Surrogate-model predictions

hexagonal Nd(0001)/hexagonal Li₃P(10-10) stack | ML-r²SCAN+rVV10 (remark: this method failed a lab check: work of separation) | work of separation 0.99 J/m²
cubic LaMg₂(100)/tetragonal TiAlN₂(001) [rock salt (100)] stack | ML-r²SCAN+rVV10 | work of separation 1.41 J/m²